These calculated values have been blurred a little, so none is exact

cuprite Cu2O, H_i^-1; approximate r2SCAN (remark: The lowest form's or the saddle's largest moves, in the smaller cell and then in HSE06, add up to over 0.8 Å, so HSE06's value is less sure); rate-limiting migration barrier (in all three dimensions): 0.41 eV
HfO2 (Pca21), Zr on the Hf sublattice immediately neighbouring one O atom in an interstitial position; approximate HSE06; 0/-2 thermodynamic level (from VBM): 2.3 eV
zinc-blende AlAs, Al vacancy paired with the O_As substitutional defect at nearest-neighbour distance; approximate HSE06 (remark: v_Al can rearrange into a lower defect); binding energy associated with O_As(+1) + v_Al(-2) → O_As–v_Al(-1): 2.06 eV
silicon, nearest-neighbour configuration of substitutional Sn on the Si site and As on the Si sublattice; approximate HSE06; binding energy (positive if they attract) (between neutral defects): 0.03 eV